Y₂O₆S (I4̄2m); ML-HSE; electronic permittivity: 3.22
Rb₂MoO₆Se (P2₁3); ML-HSE; electronic permittivity: 2.93
Cr₃AlMn₂Tb₂S₁₁ (R3̄m); ML-r²SCAN; electronic permittivity by r2SCAN: 7.65
Bi₂Pb₅S₈ (C2/m); ML-r2SCAN and r2SCAN+rVV10; electronic permittivity: 12.9
Tb₃BaSe₃NO₄ (Fdd2); ML-r²SCAN; electronic permittivity by r2SCAN: 5.66
Ta2O5 (P2/m); ML-HSE; electronic permittivity: 4.48
BaAsGe₄N₇ (P6₃mc); ML-r²SCAN; electronic permittivity by r2SCAN: 5.48
CrPuO6 (C2); ML-r²SCAN; electronic permittivity: 4.49
Si2CO2 (C2); ML-HSE; electronic permittivity: 3.41
Li2BeO2 (Ibam); ML-r2SCANh; electronic permittivity: 2.69
MnCu₂SiSe₄ (I4̄2m); ML-HSE; electronic permittivity: 6.97
Sc₂FeAgS₄ (P3̄m1); ML-r²SCAN; electronic permittivity: 10.8